Within ML-DFT-r2SCAN, a neutral Ba vacancy ($\mathrm{V_{Ba}}$) in Ba$_{2}$Cu$_{4}$GaSi$_{3}$ (space group P$\bar{4}$m2) (Ba-rich conditions) is found to have an E$_{form}$ of 3.28 eV.
Within ML-r2SCAN+U, a neutral O vacancy ($\mathrm{V_{O}}$) in CaCoGaO$_{4}$ (space group Imma) (O-rich conditions) is found to have an E$_{form}$ of 4.06 eV.
A neutral Fe vacancy ($\mathrm{V_{Fe}}$) in Fe$_{6}$Ni$_{2}$Al (space group R$\bar{3}$) (Fe-rich conditions) was studied in ML-DFT-r2SCAN, where its E$_{form}$ equals 1.50 eV.
A neutral Se vacancy ($\mathrm{V_{Se}}$) in Ca$_{8}$Ga$_{2}$Sb$_{2}$Se$_{7}$ (space group P$\bar{3}$m1) (Se-rich conditions) was studied in ML-r2SCAN+rVV10, where its E$_{form}$ equals 5.10 eV.
Within ML-DFT-r2SCAN, a neutral Pt vacancy ($\mathrm{V_{Pt}}$) in Ca$_{7}$Si$_{3}$Pd$_{5}$Pt$_{21}$ (space group P6$_{3}$/mmc) (Pt-rich conditions) is found to have an E$_{form}$ of 0.77 eV.
A neutral S vacancy in Mg4AuS2 (space group Cmcm) (S-rich) was studied in ML-DFT-r2SCAN, where its E$_{form}$ equals 3.98 eV.
Within ML-DFT-r2SCAN, a neutral Ir vacancy ($\mathrm{V_{Ir}}$) in Ni$_{9}$Ir$_{2}$As (space group P4/mmm) (Ir-rich conditions) is found to have an E$_{form}$ of 0.94 eV.
Within ML-DFT-r2SCAN, a neutral O vacancy in Cu2MoO5 (space group C2/m) (O-rich) is found to have an E$_{form}$ of 2.48 eV.
A neutral Cu vacancy in Y3Cu2 (space group Cmmm) (Cu-rich) was studied in ML-DFT-r2SCAN, where its E$_{form}$ equals 0.78 eV.
Within ML-DFT-r2SCAN, a neutral Ga vacancy in MgIrGa (space group I212121) (Ga-rich) is found to have an E$_{form}$ of 2.06 eV.
Within ML-DFT-r2SCAN, a neutral S vacancy in TiNiS2 (space group C2/m) (S-rich) is found to have an E$_{form}$ of 3.11 eV.
Within ML-DFT-r2SCAN, a neutral Ag vacancy ($\mathrm{V_{Ag}}$) in AgCuS$_{2}$ (space group C2/m) (Ag-rich conditions) is found to have an E$_{form}$ of 0.64 eV.
A neutral vanadium vacancy ($\mathrm{Vac_{V}}$) in V$_{6}$GaAl$_{5}$ (space group Immm) (V-rich conditions) was studied in ML-DFT-r2SCAN, where its E$_{form}$ equals 1.60 eV.
A neutral Sr vacancy ($\mathrm{V_{Sr}}$) in SrGa$_{4}$O$_{7}$ (space group P6$_{3}$/m) (Sr-rich conditions) was studied in ML-DFT-r2SCAN, where its E$_{form}$ equals 10.72 eV.
A neutral Al vacancy ($\mathrm{V_{Al}}$) in InAl$_{2}$P$_{3}$ (space group Cc) (Al-rich conditions) was studied in ML-DFT-r2SCAN, where its E$_{form}$ equals 5.28 eV.
A neutral O vacancy ($\mathrm{V_{O}}$) in Bi$_{7}$Nb$_{3}$O$_{18}$ (space group P1) (O-rich conditions) was studied in ML-DFT-r2SCAN, where its E$_{form}$ equals 3.22 eV.
Within ML-r2SCAN+U, a neutral Co vacancy ($\mathrm{V_{Co}}$) in tricobalt tellurate (space group R$\bar{3}$) (Co-rich conditions) is found to have an E$_{form}$ of 3.43 eV.
A neutral Ga vacancy in NaGaPt2 (space group Fm-3m) (Ga-rich) was studied in ML-DFT-r2SCAN, where its E$_{form}$ equals 1.71 eV.
A neutral Cu vacancy ($\mathrm{V_{Cu}}$) in Ca$_{2}$CuAlO$_{3}$S (space group P4/nmm) (Cu-rich conditions) was studied in ML-DFT-r2SCAN, where its E$_{form}$ equals 0.06 eV.
Within ML-r2SCANh, a neutral Ir vacancy ($\mathrm{V_{Ir}}$) in Sr$_{5}$Ge$_{12}$Ir$_{18}$ (space group Fddd) (Ir-rich conditions) is found to have an E$_{form}$ of 0.25 eV.
Within ML-DFT-HSE06, a neutral O vacancy ($\mathrm{V_{O}}$) in SBN50 (space group C222$_{1}$) (O-rich conditions) is found to have an E$_{form}$ of 4.95 eV.
Within ML-DFT-r2SCAN, a neutral Ga vacancy ($\mathrm{V_{Ga}}$) in NbGaAl (space group Pnma) (Ga-rich conditions) is found to have an E$_{form}$ of 1.29 eV.
Within ML-DFT-r2SCAN, a neutral Zn vacancy ($\mathrm{V_{Zn}}$) in Cu$_{5}$AuZn$_{2}$ (space group Pbam) (Zn-rich conditions) is found to have an E$_{form}$ of 1.19 eV.
Within ML-r2SCAN+rVV10, a neutral S vacancy ($\mathrm{V_{S}}$) in Ba$_{2}$YAg$_{5}$S$_{6}$ (space group C2/m) (S-rich conditions) is found to have an E$_{form}$ of 2.13 eV.